A fitted model's guesses for materials that may not exist.

formula, space group, functional, separation between the lowest conduction band and the next one of the same spin [eV]
FeTaGe2O8, "I-4m2, No. 119", ML-r2SCAN+U, 0.02
Hg4MnS5, Cm, ML-r²SCAN, 1.33
MgNiSnSe4, "Imma, No. 74", ML-r2SCAN+U, 0.25
NaEuO2, P63/mmc, ML-r²SCAN, 0.01
Al2U3RuO12, R-3m, ML-r²SCAN, 0.03
LaHfNiO6, "I41/a, No. 88", ML-r2SCAN+U, 0.06
Cu2MgF8, "P-1, No. 2", ML-r2SCAN+U+rVV10, 0.09
EuCSiO5, "R-3, No. 148", ML-r²SCAN, 0.31
Fr3KPuF10, "Imm2, No. 44", ML-r2SCAN+U, 0.05
CsRbLiCoBr6, "P-1, No. 2", ML-r2SCAN+U+rVV10, 0.02
Cu2PuBr8, "C2/m, No. 12", ML-r2SCAN+rVV10, 0.06
CoS4N2H4Cl2, Cmmm, ML-r2SCAN+rVV10, 0.05